{"compound": "AlN(000-1) with a Ru2Si overlayer", "method": "ML-r2SCAN with HSE06 band edges", "remark": "this method failed a lab check", "Schottky barrier to the conduction band [eV]": 2.51}
{"compound": "InGaAs2(110) with a VB overlayer", "method": "ML-r2SCAN with HSE06 band edges", "remark": "this method failed a lab check", "Schottky barrier to the conduction band [eV]": -0.19}